Surrogate-model predictions

ML-r2SCAN+rVV10 gives potassium hydride (110) (Fm-3m)/zinc indium selenide (001) (I-4) a work of separation of 1.28 J/m².

ML-r2SCAN+rVV10 gives xenon(100) (Fm-3m)/strontium telluride (100) (Fm-3m) a work of separation of 0.13 J/m².

ML-r2SCAN+rVV10 predicts that terbium arsenide (100) (Fm-3m)/carbon(0001) (P6₃/mmc) has a work of separation of 0.15 J/m².

ML-r2SCAN+rVV10 predicts that Hf₃AlN(001) (Cmcm)/calcium sulfate (001) (Cmcm) (remark: this method failed a lab check: work of separation) has a work of separation of 0.78 J/m².

ML-r2SCAN+rVV10 predicts that SrCaGe(101) (Pnma)/platinum(II) sulfide (110) (P4₂/mmc) has a work of separation of 2.59 J/m².

ML-r2SCAN+rVV10 predicts that V₆Si₅(010) (Ibam)/calcium oxide (100) (Fm-3m) (remark: this method failed a lab check: work of separation) has a work of separation of 0.98 J/m².

ML-r2SCAN+rVV10 predicts that tantalum hemicarbide (10-10) (P-3m1)/gallium borate (10-11) (R-3c) (remark: this method failed a lab check: work of separation) has a work of separation of 2.95 J/m².

ML-r2SCAN+rVV10 gives Fm-3m Al(100) on P4/mmm NbRu(101) a work of separation of 3.63 J/m².